Predictions of a model fitted to DFT for materials that may not exist (not simulated directly)

We ran ML-r²SCAN on Ac2Cu14SnSO6 (P63mc) and found that its bulk modulus B is 109 GPa.

We ran ML-r2SCAN+rVV10 on SnMgSeS (R3m) and found that its bulk modulus B is 48.4 GPa.

When Na2BaP4O12 (P4/nbm) is calculated with ML-PBE0, the high-frequency dielectric constant is 2.39.

When La2PdZn3Sn4 (P-4m2) is calculated with ML-r²SCAN, the predicted bandgap energy is 0.00 eV.

When Ag3FeF8 (P1) is calculated with ML-r²SCAN, the high-frequency dielectric constant is 6.03.

When a neutral vacancy on the barium sublattice (VBa) in Ba4Au3Zn20 (Pm-3n) (under barium-rich conditions) is calculated with ML-r²SCAN, the formation energy is 2.35 eV.

When Rb6Si10O23 (R-3m) is calculated with ML-r²SCAN, the effective mass (holes) is 7.3 m0.

When amorphous Fe74Co7Ga11Ta8 is calculated with ML-r²SCAN (remark: a learned potential made the glass; the modulus is about 15% above a fully relaxed glass's), the modulus of elasticity in tension is 142 GPa.

We ran ML-r2SCAN+rVV10 on a film of hexagonal Nb2AlC(0001) on rhombohedral CdCN2(01-12) (remark: this method failed a lab check) and found that its work per unit area to separate the interface into two free surfaces is 2.68 J/m2.

We ran ML-r²SCAN on ZnBeS2 (Pmn21) and found that its high-frequency dielectric constant is 5.24.

We ran ML-HSE06+SOC on Ge/Si0.78125Ge0.21875, pseudomorphic on GaP(110) (remark: this method failed a lab check) and found that its band offset CBM(Si0.78125Ge0.21875) − CBM(Ge) is -0.07 eV.

When Ge35In41Sc24 metallic glass is calculated with ML-r2SCAN+rVV10 (remark: a learned potential made the glass), the formation energy is -0.19 eV/atom.

When Cu5Ag5Se8 (Pmm2) is calculated with ML-r²SCAN, the bulk modulus B is 65 GPa.

When In2CdF8 (C2/m) is calculated with ML-r²SCAN, the effective mass of electrons is 0.44 m0.

We ran ML-r2SCAN+rVV10 on a film of tetragonal PbClF(001) on orthorhombic GeSe(100), coincidence cell 2 (remark: this method failed a lab check) and found that its work per unit area to separate the interface into two free surfaces is 0.28 J/m2.

We ran ML-r²SCAN on a (211)-oriented surface of ZrSiTe (zirconium silicon telluride) (P4/nmm) and found that its WF is 4.72 eV.

We ran ML-r2SCAN+rVV10 on a film of cubic Ar(111) on cubic YMg(111) (remark: this method failed a lab check) and found that its work per unit area to separate the interface into two free surfaces is 0.24 J/m2.

When the body-centered tetragonal In(001)/orthorhombic P(010) interface is calculated with ML-r2SCAN+rVV10 with HSE06 band edges (remark: this method failed a lab check), the n-SBH is 0.20 eV.

When AgCoN6 (P-1) is calculated with ML-r2SCAN+U+rVV10, the shear modulus G is 15.3 GPa.

We ran ML-r²SCAN on a ScH2 contact on BeTe(001) and found that its specific interface energy γ_i is 0.04 J/m2.

When the Ge/Ti0.8B0.2O1.63N0.18 interface is calculated with ML-r2SCAN with hybrid band edges (remark: a learned potential made the glass; this method failed a lab check), the conduction-band offset ΔE_c (barrier for electrons) is 1.13 eV.

We ran ML-r²SCAN on BaNb2SeO10 (P1) and found that its high-frequency dielectric constant is 3.98.

When FrCsTl2O4 (P-1) is calculated with ML-HSE06, the total (electronic + ionic) dielectric constant is 13.0.

We ran ML-r2SCAN+rVV10 with HSE06 band edges on fluorine at the oxygen position (FO) in TlNbO3 (thallium metaniobate) (R3m) (remark: further charges may be stable) and found that its (0/+1) CTL above the VBM is 2.34 eV.

When the (10-10) surface of PdNb (P63/mmc) is calculated with ML-r²SCAN, the WF is 4.44 eV.

When SrYPd2 (Fm-3m) is calculated with ML-r²SCAN, the shear modulus G is 24.7 GPa.

We ran ML-r2SCAN+rVV10 with HSE06 band edges on rhombohedral MgCO3(10-14) deposited on SiC(110) (F-43m) and found that its band offset VBM(MgCO3) − VBM(SiC) is -3.28 eV.

When a CaIr2Be3(10-11) slab (P6/mmm) is calculated with ML-GGA-PBEsol, the surface energy is 1.76 J/m2.

We ran ML-r²SCAN on Li2TaNbF12 (R-3) and found that its effective mass of electrons is 42 m0.

We ran ML-r2SCAN+rVV10 on BiCd2La2 (P-3m1) and found that its formation enthalpy is -0.65 eV/atom.

We ran ML-r2SCAN+rVV10 on a film of rhombohedral Bi2Se3(0001) on trigonal HfS2(0001), coincidence cell 2 (remark: this method failed a lab check) and found that its work per unit area to separate the interface into two free surfaces is 0.23 J/m2.

We ran ML-r2SCAN+rVV10 on a film of TiO2(112) (I41/amd) on tetragonal Cu2ZnGeSe4(001) (remark: this method failed a lab check) and found that its work per unit area to separate the interface into two free surfaces is 0.42 J/m2.